crystal & space group & functional & remark & result \\
\hline
MnSc$_{3}$Bi$_{3}$ & P2$_{1}$/m & ML-r2SCAN meta-GGA & - & ΔH$_{f}$ -0.57 eV atom⁻¹ \\
amorphous Si22Ga16Se62 & - & ML-HSE06 hybrid DFT & a learned potential made the glass & predicted E$_{g}$ (without band tails) 2.67 eV \\
Pd$_{4}$Se(001) (P$\bar{4}$2$_{1}$c)/Cu(110) (Fm$\bar{3}$m) interface & - & ML-r2SCAN+rVV10 & this method failed a lab check & ideal work of separation 3.66 J m⁻² \\
Li$_{2}$Be$_{2}$SnO$_{5}$ & P$\bar{1}$ & ML-r2SCAN meta-GGA & - & r2SCAN-calculated ε$_{inf}$ 3.17 \\